Approximate values from a learned model for materials that may not exist (not first-principles results).

Pm-3m VTc(110) on F-43m BN(110) by ML-r2SCAN+rVV10 (remark: this method failed a lab check) → interface separation energy 3.18 J/m²
W₆C in P-3m1, no. 164 by ML-r²SCAN → estimated bandgap energy 0.00 eV
B₂SbAs in P-4m2, no. 115, As-on-B antisite (As_B) by ML-r2SCAN+rVV10 with HSE06 band edges (remark: further charges may be stable) → (0/+) thermodynamic transition level above the valence band edge 0.80 eV
AlF₃(10−10) (rhombohedral trifluoride type)/Ti(0001) interface by ML-r2SCAN+rVV10 (remark: this method failed a lab check) → work of interfacial separation per unit area 1.45 J/m²
melt-quenched amorphous Si₀.₆₁Ta₀.₃₉Ox by an ML model of a learned potential → ρ_mass 4.03 g/cm^3
MgCr2S4 in Pm, Cr migration by the interstitial mechanism, charge: 2, path: the easiest by ML-r2SCAN on a learned potential's paths → migration energy 1.08 eV
Ta₃Fe electrode on a-ZrO₂, with 7 O/nm² at the interface by ML-r²SCAN (remark: a learned potential made the glass; this method failed a lab check) → effective metal work function 3.99 eV
FeAlH₅ in P-42m, no. 111 by ML-HSE → ion-clamped dielectric constant 4.83
melt-quenched amorphous Si-Al-La-O-N (cation ratio Si:Al:La = 50:25:25, N/(N+O) = 0.47) by ML-r2SCAN+rVV10 (remark: a learned potential made the glass) → mass density ρm 4.06 g/cm^3
BaTl4Pb2Au6O12 in P-1 by ML-r2SCAN+U → conduction-band effective mass 0.59 m_e
Ca₃CoMnO₆(100) surface in C2/c, no. 15 by ML-r2SCAN+U → surface energy per unit area 1.21 J/m²
ScAlO₃ (scandium orthoaluminate) in R3m, no. 160, Al and Sc on each other's sites, charge: 0 by ML-r²SCAN → ΔE for site exchange of a nearby atom pair 0.66 eV
Sr₂ZnAs₂ in Ibam, no. 72 by ML-r2SCAN and r2SCAN+rVV10 → static dielectric constant κ 17.5
K₃YMg₃GeS₇ in R-3, no. 148 by ML-HSE06+D3 → estimated bandgap energy 3.13 eV
Ge₀.₆₈₇₅Si₀.₃₁₂₅–AlAs heterointerface, (001) orientation, at the in-plane lattice constant of GaAs by ML-HSE06 + SOC (remark: this method failed a lab check) → valence-band edge of Si₀.₃₁₂₅Ge₀.₆₈₇₅ above that of AlAs 0.98 eV
YPtCd₂(010) surface in Cmcm, no. 63 by ML-r²SCAN → workfunction 3.30 eV
LiCuP2N4 in I-4, (100) surface by ML-r²SCAN → valence band maximum below the vacuum level 4.73 eV
Si₄Ge₃Os₂ in P1, no. 1 by ML-HSE → estimated bandgap energy 0.87 eV
melt-quenched amorphous SiSrTeOx (Si:Sr:Te = 76:16:8) by ML-r2SCAN with HSE06's shift (remark: a learned potential made the glass; this method failed a lab check) → estimated E_Tauc 5.15 eV
F-43m GaN(100) on Fm-3m BaO(100) by ML-r2SCAN+rVV10 with HSE06 band edges → valence-band edge of GaN above that of BaO 0.74 eV
Ta₂N(10-10) on MoSi₂(001) by ML-r2SCAN+rVV10 (remark: this method failed a lab check) → interface separation energy 3.94 J/m²
monolayer TiS3 on Mo(110) by ML-r2SCAN+rVV10 with HSE06 band edges (remark: this method failed a lab check) → Schottky barrier to the conduction band -0.07 eV
GaSn₂ in P3m1, no. 156 by ML-r2SCAN, quasi-harmonic to first order → direction-averaged linear expansion coefficient αL(300 K) computed with the r2SCAN functional 16.6 ppm/°C
Mg₂Ni₂Sn(103) surface in Immm, no. 71 by ML-r²SCAN → workfunction 4.04 eV